Values estimated by a neural network for materials that may not exist.

Formula  Space group  Theory  Volume [Å³/atom]
NiLa3Si3  Imm2  ML-r2SCAN meta-GGA  23.9
Co4AlLi  P6/mmm  ML-r2SCAN meta-GGA  11.6
InAcO2Se  I4/mmm  ML-r2SCAN meta-GGA  19.6
PtPdS2  Pmmm  ML-r2SCAN+rVV10  18.6